Estimated by a model fitted to DFT

[ML-predicted r²SCAN+rVV10] Nb (110) grown on CdAs2O6 (10-10) (remark: this method failed a lab check: work of separation): work of separation per unit area = 4.76 J m⁻²
[ML-predicted r²SCAN+rVV10] Ar (111) grown on LaN (100): work of separation per unit area = 0.12 J m⁻²
[ML-predicted r²SCAN+rVV10] cubic La (111) grown on 6H SiC (10-10) (remark: this method failed a lab check: work of separation): work of separation per unit area = 3.54 J m⁻²
[ML-predicted r²SCAN+rVV10] Pm-3m VIr3(100) on P-43m Cu3TaSe4(110) (remark: this method failed a lab check: work of separation): work of separation per unit area = 2.73 J m⁻²
[ML-predicted r²SCAN+rVV10] hexagonal NbN (10-10) grown on Ag3PS4 (100) (remark: this method failed a lab check: work of separation): work of separation per unit area = 0.79 J m⁻²
[ML-predicted r²SCAN+rVV10] Zr(0001) on Zr-ended Zr2SnC(0001) (211 MAX structure) (remark: this method has passed no lab check, and failed one on pairs that react): interface separation energy = 3.48 J m⁻²
[ML-predicted r²SCAN+rVV10] CaIn2P2 (0001) grown on Li2CN2 (101): work of separation per unit area = 0.55 J m⁻²
[ML-predicted r²SCAN+rVV10] Fm-3m NbN(100) on P4/nmm TmOI(001) (remark: this method failed a lab check: work of separation): work of separation per unit area = 0.61 J m⁻²
[ML-predicted r²SCAN+rVV10] AuSn4 (001) grown on Fe2B (101): work of separation per unit area = 2.41 J m⁻²
[ML-predicted r²SCAN+rVV10] TaTe4 (100) grown on Ta2C (10-10): work of separation per unit area = 2.65 J m⁻²
[ML-predicted r²SCAN+rVV10] P63/mmc AgCoO2(10-10) on P63/mmc AgAlO2(10-10): work of separation per unit area = 2.7 J m⁻²
[ML-predicted r²SCAN+rVV10] TaAs (103) grown on CrB4 (100): work of separation per unit area = 3.33 J m⁻²
[ML-predicted r²SCAN+rVV10] LaCuO2 (11-20) grown on MgB4 (001): work of separation per unit area = 1.25 J m⁻²
[ML-predicted r²SCAN+rVV10] P21/m TiS3(001) on P42/mnm MnO2(110): work of separation per unit area = 0.46 J m⁻²
[ML-predicted r²SCAN+rVV10] Os (10-11) grown on CsICl2 (10-11) (remark: this method failed a lab check: work of separation): work of separation per unit area = 1.8 J m⁻²
[ML-predicted r²SCAN+rVV10] Cmcm CrB(111) on Fm-3m Al(100): work of separation per unit area = 3.07 J m⁻²
[ML-predicted r²SCAN+rVV10] P63/mmc Nb2GaC(0001) on P63/mmc Li3As(0001) (remark: this method failed a lab check: work of separation): work of separation per unit area = 1.54 J m⁻²
[ML-predicted r²SCAN+rVV10] CoSn2 (110) grown on ZrGe2 (021): work of separation per unit area = 1.64 J m⁻²
[ML-predicted r²SCAN+rVV10] HfTe2 (0001) grown on CdO (100) (remark: this method failed a lab check: work of separation): work of separation per unit area = 0.51 J m⁻²
[ML-predicted r²SCAN+rVV10] Ni3Sn4 (001) grown on Pt (111): work of separation per unit area = 3.37 J m⁻²
[ML-predicted r²SCAN+rVV10] I4/mmm MoSi2(101) on P-3m1 SrMg2Bi2(0001) (remark: this method failed a lab check: work of separation): work of separation per unit area = 1.41 J m⁻²
[ML-predicted r²SCAN+rVV10] Ti (0001) grown on HfRu (110): work of separation per unit area = 4.77 J m⁻²
[ML-predicted r²SCAN+rVV10] NbAs2 (20-1) grown on Pt2Si3 (0001): work of separation per unit area = 1.99 J m⁻²
[ML-predicted r²SCAN+rVV10] Cmcm LaRh(001) on Pnma Sb2Se3(100) (remark: this method failed a lab check: work of separation): work of separation per unit area = 1.87 J m⁻²